Values estimated by a neural network for materials that may not exist (not first-principles results):

Ca₃RhSiSn₂ (space group Imm2, No. 44) by ML-DFT-r2SCAN => plasma frequency 2.9 eV
Pd₆CuK₂ (space group C2/m, No. 12) by ML-DFT-r2SCAN => plasma frequency 2.8 eV
ordered Mn₂Al₀.₅Ga₀.₅Ru₃ (space group P4/nmm, No. 129) by ML-DFT-r2SCAN => plasma frequency 3.7 eV
Mg₃Zr₁₅Al₉V₂W₆ (space group Cm, No. 8) by ML-DFT-r2SCAN => plasma frequency 1.7 eV
Co₁₀SiGe₂B₃ (space group Pm, No. 6) by ML-DFT-r2SCAN => plasma frequency 2.0 eV
Mg₂PtNpO₈ (space group C2, No. 5) by ML-DFT-r2SCAN => plasma frequency 0.8 eV
Ni₃Ga₂Si (space group Cmmm, No. 65) by ML-DFT-r2SCAN => plasma frequency 6.1 eV
Mn₃Rh₄Co (space group Pmmm, No. 47) by ML-DFT-r2SCAN => plasma frequency 4.4 eV